Mg in the Al matrix (T = 450 K) was studied in ML-r2SCAN, where its free energy of segregation to grain boundaries equals -0.3 eV.
Within ML-r2SCAN, an isolated Si solute atom in bcc W is found to have a heat of solution from its element of 0.5 eV.
Mg2Pt2H (Cmce) was studied in an ML model of the bands' velocities (r2SCAN, with PBEsol's spin-orbit correction), where its plasma energy in r2SCAN equals 5.2 eV.
Within ML-r2SCAN, an amorphous SiO2/HfO2 stack with an oxide layer whose cations are 75% radium and 25% lithium (remark: a learned potential made the glass; this method failed a lab check; the HfO2 is largely crystalline) is found to have a threshold shift of -1.18 V.
Au4Zn2GeBi (I4/mmm) was studied in ML-r2SCAN, where its energy of formation equals 0.0 eV per atom.
Within ML-r2SCAN, Ru in Al at 900 K is found to have a free energy of segregation to grain boundaries of -0.5 eV.
Mg8Hg3MoS12 (P1) was studied in ML-r2SCAN, where its shear modulus equals 16 GPa.
Within ML-r2SCAN, Ca3Ti2VN6 (P2_1/m) is found to have a resistivity at 300 K of 104 μΩ cm.
Within ML-r2SCAN+rVV10, amorphous Sn63Bi21Si16 oxide (remark: a learned potential made the glass) is found to have a Young's modulus of 92 GPa.
F-43m HoAuSn(110) on Cmcm BaZnOS(010) was studied in ML-r2SCAN+rVV10 with HSE06 band edges (remark: 4f levels left out), where its valence offset (film less substrate) equals 2.7 eV.
Within an ML model of a dielectric-dependent hybrid with spin–orbit coupling, the β-Al0.75In0.25GaO3/β-Al1.25In0.5Ga0.25O3 interface grown on β-Ga2O3(010) (remark: this method failed a lab check) is found to have an electron barrier from the first layer into the second of -0.1 eV.
Within ML-HSE06, a H interstitial defect (H_i) in As6P9N25 (Pnnm) (remark: further charges may be stable) is found to have a transition level above valence band (+1/0) of 2.3 eV.
Within ML-PBEsol, the (001) surface of Be5Zn7P8 (P-4m2) is found to have an ionization potential of 4.4 eV.
Al incorporated on the Zn sublattice (Al_Zn) in ZnPdF6 (R-3) was studied in ML-r2SCAN with HSE06 band edges (remark: further charges may be stable), where its transition level above valence band (+1/0) equals 2.6 eV.
the InAs/In0.625Ga0.375As0.8125Sb0.1875 interface grown on GaSb(001) was studied in ML-HSE06 with spin–orbit coupling (remark: this method failed a lab check), where its hole barrier from the first layer into the second equals -0.2 eV.
Mg3ZnS4 (Pmn21) (temperature: 300) was studied in ML-r2SCAN+rVV10, where its mean lattice thermal conductivity with one isotope of each element at 300 K by the Boltzmann equation in r2SCAN equals 14 W/(m K).